These calculated values have been blurred a little, so none is exact

| crystal | symmetry | system | functional | remark | result |
|---|---|---|---|---|---|
| wurtzite GaN | P63mc | nearest-neighbour pair of Zn on the Ga sublattice and F at an interstitial site | approximate HSE06 | Zn_Ga–F_i can rearrange into a lower defect; F_i can rearrange into a lower defect | binding energy of the complex formed via Zn_Ga(-1) + F_i(+1) → Zn_Ga–F_i(0) 1.07 eV |
| zinc-blende CdTe | - | interstitial H and the H interstitial side by side | approximate HSE06 | - | complex binding energy for total charge 0 3.15 eV |
| m-ZrO2 | - | nearest-neighbor pair of a Si atom occupying a Zr site and C in place of one O atom | approximate HSE06 | - | binding energy (positive if they attract) (C_O(-2) + Si_Zr(0) → C_O–Si_Zr(-2)) 1.01 eV |
| α-Al2O3 | - | F_O substitution paired with a Mg_Al substitution | approximate HSE06 | - | binding energy evaluated at the valence band's top 0.13 eV |
| hafnon, HfSiO4 | - | Hf monovacancy in the first coordination shell of Ti at a site normally held by Hf | approximate HSE06 | the host may rearrange around Ti_Hf–v_Hf(+2); the host may rearrange around v_Hf(+2) | binding energy for Ti_Hf(0) + v_Hf(+2) → Ti_Hf–v_Hf(+2) 0.73 eV |
| Hf0.5Zr0.5O2 in hafnia's polar orthorhombic form, with Hf and Zr in alternate (001) planes | - | Al on Zr's site next to Ta on Hf's site | approximate HSE06 | the host may rearrange around Al_Zr–Ta_Hf(+2); the host may rearrange around Al_Zr(+1) | binding energy associated with Al_Zr(+1) + Ta_Hf(+1) → Al_Zr–Ta_Hf(+2) 0.32 eV |
| Si-I | - | Te substituting for Si and a single Zn atom replacing Si on neighbouring sites | approximate HSE06 | - | binding energy (positive if they attract) (Te_Si(+2) + Zn_Si(-1) → Te_Si–Zn_Si(+1)) 1.72 eV |
| 4H-SiC | P63mc | boron on the silicon site paired with a fluorine atom at an interstitial site | approximate HSE06 | B_Si–F_i can rearrange into a lower defect | complex binding energy for total charge 0 1.82 eV |
| ZrSiO4 | I41/amd | complex of Y on the Zr site and an O vacancy | approximate HSE06 | - | binding energy (positive if they attract) (Y_Zr(-1) + v_O(0) → Y_Zr–v_O(-1)) 0.35 eV |
| β-Ga2O3 | - | O vacancy beside substitutional N on the O sublattice | approximate HSE06 | - | binding energy (positive if they attract) (N_O(-1) + v_O(+2) → N_O–v_O(+1)) 1.33 eV |
| cuprite Cu2O | - | complex of a missing copper atom and the copper vacancy | approximate HSE06 | the host may rearrange around v_Cu–v_Cu(-1); the host may rearrange around v_Cu(0) | binding energy of the pair in charge state -1 0.1 eV |
| wurtzite AlN | - | empty N lattice site as a nearest neighbour of Zr occupying one Al site | approximate HSE06 | - | pair binding energy (Zr_Al(+1) + v_N(+2) → Zr_Al–v_N(+3)) -0.52 eV |
| HfO2 | Pca21 | 1NN complex of one Mg atom in place of a host Hf atom with a single H interstitial | approximate HSE06 | - | binding energy (positive if they attract) (Fermi level at mid-gap) 0.69 eV |
| zinc-blende GaAs | - | In_Ga-H_i complex | approximate HSE06 | - | binding energy when E_F lies at the valence band's top -0.03 eV |
| α-quartz SiO2 | P3221 | Li interstitial in the first coordination shell of Mg occupying one Si site | approximate HSE06 | the host may rearrange around Mg_Si–Li_i(+2); the host may rearrange around Mg_Si(+1); a lower state of Mg_Si(+1) may be missing | complex binding energy for total charge +2 -0.01 eV |
| crystalline InGaZnO4, with Ga and Zn ordered in rows | - | nearest-neighbour pair of Al at a site normally held by Zn and the O monovacancy | approximate HSE06 | - | equilibrium binding energy at the valence band's top -0.92 eV |